Compound  Space group  Case  Functional  Remark  (+/0) CTL above the VBM [eV]
potassium gold sulfide KAu$_{31}$S$_{16}$  R$\bar{3}$m  Er at the Au position  ML-r2SCAN with HSE06 band edges  further charges may be stable; 4f levels left out  1.7
sodium zinc zirconium fluoride NaZnZr$_2$F$_{11}$  C2/m  Al at the Zn position  ML-r2SCAN with HSE06 band edges  further charges may be stable  6.6
NdMoO$_4$I  P$\bar{1}$  I monovacancy  ML-DD-RSH-CAM  further charges may be stable; 4f levels left out  1.9
strontium calcium zinc phosphide SrCaZnP$_2$  Cmc2$_1$  Cr at the Zn position  ML-r2SCAN with HSE06 band edges  further charges may be stable  0.3
Tb3CuGeSe7  P63  Cu vacancy  ML-DD-RSH-CAM  further charges may be stable; 4f levels left out  0.2
ordered Mg$_{0.25}$Zn$_{0.75}$S  P$\bar{4}$3m  Fe at the Mg position  ML-r2SCAN with HSE06 band edges  further charges may be stable  1.3
AlNbO4  Pbcn  interstitial O  ML-hybrid DFT (HSE06)  further charges may be stable  1.3
calcium scandium telluride CaSc$_2$Te$_4$  Pnma  Li at the Ca position  ML-r2SCAN+rVV10 with HSE06 band edges  further charges may be stable  0.0
CsRbAsP$_2$  Fmmm  Rb-on-As antisite defect  ML-r2SCAN+rVV10 with HSE06 band edges  further charges may be stable  0.2
CaLu2S4  Pnma  F on S's site  ML-r2SCAN with HSE06 band edges  further charges may be stable  2.5
Mg$_2$InPN$_4$  Pmn2$_1$  Pr at the In position  ML-r2SCAN with HSE06 band edges  further charges may be stable; 4f levels left out  0.1
Ag$_2$In$_2$SeS$_3$  C2  H interstitial  ML-hybrid DFT (HSE06)  further charges may be stable  1.4
CsSbS$_2$  R$\bar{3}$m  S monovacancy  ML-r2SCAN+rVV10 with HSE06 band edges  further charges may be stable  1.2
chromium silicide CrSi$_2$  P6$_2$22  As at the Si position  ML-r2SCAN with HSE06 band edges  further charges may be stable  1.0
iron niobium oxide FeNbO$_4$  P2/c  F at the O position  ML-hybrid DFT (HSE06)  further charges may be stable  3.2
yttrium tungsten nitride YWN$_3$  P2$_1$/m  H interstitial  ML-r2SCAN with HSE06 band edges  further charges may be stable  2.3